Estimated by a model fitted to DFT

Be on Hf's site next to interstitial Cr in monoclinic HfO2 (space group P21/c) was studied in surrogate hybrid DFT (HSE06), where its association energy (neutral defects, energy cost of separating the pair) equals 6.46 eV.
Al interstitial migration in tetragonal ZrO₂ (space group P4₂/nmc) (3+ charge state) was studied in ML-hybrid DFT (HSE06), where its migration barrier equals 2.13 eV.
Within surrogate hybrid DFT (HSE06), Ag on Si's site next to Pt on Si's site in diamond cubic Si (space group Fd-3m) (remark: shallow levels aren't counted) is found to have a donor ionization energy (+/0) of 0.84 eV.
Within ML-estimated hybrid DFT (HSE06), Ar interstitial migration in bixbyite Y₂O₃ (space group Ia3̄) (neutral charge state) is found to have a migration barrier of 1.35 eV.
The Beᵢ–Ca_Al pair in α-Al₂O₃ was studied in ML-predicted hybrid DFT (HSE06) (remark: shallow levels aren't counted), where its E(+/-) - E_VBM equals 6.35 eV.
F on O's site next to interstitial O in bixbyite In2O3 (space group Ia-3) was studied in estimated hybrid DFT (HSE06) (remark: shallow levels aren't counted), where its E(+/-) - E_VBM equals 1.63 eV.
Within estimated hybrid DFT (HSE06), Cd on Zn's site next to interstitial S in zinc-blende ZnS (space group F-43m) is found to have an association energy (neutral defects, energy cost of separating the pair) of 0.19 eV.
Within ML-estimated hybrid DFT (HSE06), a defect pair of a substitutional Br impurity at the As site and a substitutional F impurity at the As site in zinc-blende aluminium arsenide (space group F-43m) (remark: shallow levels aren't counted) is found to have an E(4+/2+) - E_VBM of 0.18 eV.
Vacancy-assisted diffusion of substitutional Be on Y sites in rhombohedral YOF (space group R3̄m) (4- charge state) was studied in ML-predicted DFT (r2SCAN), where its migration barrier equals 2.47 eV.
Within surrogate hybrid DFT (HSE06), Co migration by the interstitial mechanism in Si2N2O (space group Cmc21) (orthorhombic, charge -1) is found to have a migration barrier of 0.51 eV.
B on Al's site next to Mn on Al's site in wurtzite AlN (space group P63mc) was studied in estimated hybrid DFT (HSE06), where its association energy (B_Al× + Mn_Al• ⇌ (B_Al-Mn_Al)•, energy cost of separating the pair) equals 0.33 eV.
F on Te's site next to In on Cd's site in zinc-blende CdTe (space group F-43m) was studied in surrogate hybrid DFT (HSE06) (remark: shallow levels aren't counted), where its E(2+/0) - E_VBM equals 1 eV.
B on Si's site next to Sn on Si's site in β-Si3N4 (space group P63/m) was studied in ML-hybrid DFT (HSE06), where its association energy (Fermi energy at mid-gap, energy cost of separating the pair) equals 0.23 eV.
Ca interstitial migration in 3C-SiC (space group F4̄3m) (2+ charge state) was studied in ML-DFT (r2SCAN), where its migration barrier equals 2.03 eV.
Bi interstitial migration in zincblende GaP (space group F4̄3m) (1- charge state) was studied in surrogate DFT (r2SCAN), where its migration barrier equals 1.01 eV.
Within ML-predicted DFT (r2SCAN), vacancy-assisted diffusion of substitutional Cu on Au sites in fcc Au (space group Fm3̄m) is found to have a migration barrier of 0.58 eV.
Ge interstitial migration in rutile SnO₂ (space group P4₂/mnm) (4+ charge state) was studied in ML-estimated hybrid DFT (HSE06), where its migration barrier equals 0.7 eV.
The O_Zn–Nb_Zn pair in ZnGaInO₄ (space group P2/m) (ordered alloy structure) was studied in ML-predicted hybrid DFT (HSE06), where its association energy (Nb_Zn•• + O_Zn× ⇌ (Nb_Zn-O_Zn)••, energy cost of separating the pair) equals 1.3 eV.
The Fᵢ–Ge_C pair in C (space group Fd3̄m) was studied in ML-estimated hybrid DFT (HSE06), where its association energy (neutral defects, energy cost of separating the pair) equals 0.41 eV.
A complex of an interstitial vanadium atom and an interstitial K atom in wurtzite GaN (space group P6₃mc) was studied in ML-hybrid DFT (HSE06), where its association energy (Kᵢ• + vanadiumᵢ× ⇌ (Kᵢ-vanadiumᵢ)•, energy cost of separating the pair) equals 0.39 eV.
Within ML-estimated hybrid DFT (HSE06), Ga on B's site next to interstitial K in h-BN (space group P63/mmc) (remark: shallow levels aren't counted) is found to have an E(+/-) - E_VBM of 3.78 eV.
Within surrogate hybrid DFT (HSE06), the Ti_W–O_Se pair in 2H-WSe₂ is found to have an association energy (Fermi energy at the valence band edge, energy cost of separating the pair) of 0.4 eV.
Within surrogate hybrid DFT (HSE06), Ge on Ga's site next to Zn on Ga's site in beta-Ga2O3 (space group C2/m) is found to have an association energy (Ge_Ga• + Zn_Ga′ ⇌ (Ge_Ga-Zn_Ga)×, energy cost of separating the pair) of 0.52 eV.
Vacancy-assisted diffusion of substitutional F on O sites in anatase TiO₂ (space group I4₁/amd) (1+ charge state) was studied in ML-DFT (r2SCAN), where its migration barrier equals 2.35 eV.
Within ML-estimated hybrid DFT (HSE06), the Y_Ga–Sn_Ga pair in zincblende GaAs (space group F4̄3m) is found to have an association energy (Sn_Ga• + Y_Ga× ⇌ (Sn_Ga-Y_Ga)•, energy cost of separating the pair) of -0.01 eV.
The Zn_Hf–La_Hf pair in ZrHfO₄ (space group Pc) (ordered alloy structure) was studied in ML-estimated hybrid DFT (HSE06), where its association energy (La_Hf• + Zn_Hf• ⇌ (La_Hf-Zn_Hf)••, energy cost of separating the pair) equals 0.91 eV.
Within ML-DFT (r2SCAN), Nb migration by the vacancy mechanism in InP (space group F-43m) (zinc-blende, on In's site, paired with a vacancy of In, charge -1) is found to have a migration barrier of 1.77 eV.
In on Mg's site next to interstitial Mn in MgO (space group Fm-3m) was studied in estimated hybrid DFT (HSE06), where its association energy (neutral defects, energy cost of separating the pair) equals 0.72 eV.
Within estimated hybrid DFT (HSE06), the Coᵢ–Be_Ge pair in α-quartz GeO₂ (space group P3₁21) (remark: shallow levels aren't counted) is found to have an E(+/0) - E_VBM of 1.93 eV.
The Hf_Si–B_Si pair in α-quartz SiO₂ was studied in ML-predicted hybrid DFT (HSE06) (remark: shallow levels aren't counted), where its E(+/0) - E_VBM equals 0.33 eV.
The Ni_Hf–Ge_Hf pair in zircon-type HfSiO₄ was studied in ML-estimated hybrid DFT (HSE06), where its association energy (Ge_Hf• + Ni_Hf× ⇌ (Ge_Hf-Ni_Hf)•, energy cost of separating the pair) equals 0.32 eV.
Interstitial Fe next to interstitial H in hexagonal La2O3 (space group P-3m1) was studied in ML-hybrid DFT (HSE06) (remark: shallow levels aren't counted), where its E(2+/+) - E_VBM equals 3.01 eV.